crystal	space group	theory	shear modulus G [GPa]
Cu2NiF8	Pbcn	ML-r²SCAN+U	40.7
NaW4N5	P4/mmm	ML-r²SCAN+rVV10	163
AgSiTe2	Pc	ML-r²SCAN+rVV10	13.5
YSc6Cd12Bi3O27	P63/mmc	ML-r2SCAN	42.8